crystal	method	remark	energy of formation [eV/atom]
amorphous 92.5ZnO–5.9Bi2O3–1.6Al2O3 (mol%)	ML-r²SCAN+rVV10	a learned potential made the glass	-1.56
amorphous Ni76Sc24 oxide	ML-r²SCAN+rVV10	a learned potential made the glass	-2.14
a-Si56Sb3Se27Te14	ML-r²SCAN+rVV10	a learned potential made the glass	-0.06
a-Si0.56Zr0.34Ga0.1O1.807N0.095	ML-r²SCAN+rVV10	a learned potential made the glass	-2.98
amorphous 30.2Ga2O3–33.1ZnO–13.7In2O3–23SnO2 (mol%)	ML-r²SCAN+rVV10	a learned potential made the glass	-1.83
amorphous 47.1Al2O3–45.6HfO2–7.4TiO2 (mol%)	ML-r²SCAN+rVV10	a learned potential made the glass	-3.39
a-La0.92Hf0.08O0.955N0.39	ML-r²SCAN+rVV10	a learned potential made the glass	-2.96
amorphous Ni60Bi40 alloy	ML-r²SCAN	a learned potential made the glass	0.15
a-Si0.84La0.1Al0.06O1.169N0.501	ML-r²SCAN+rVV10	a learned potential made the glass	-2.42
a-As21Se49Te30	ML-r²SCAN+rVV10	a learned potential made the glass	0.05
a-C96H4 (ρ = 3.084 g/cm³)	ML-r²SCAN+rVV10	a learned potential made the glass	0.57
a-Al0.69B0.31O1.265N0.156	ML-r²SCAN+rVV10	a learned potential made the glass	-2.78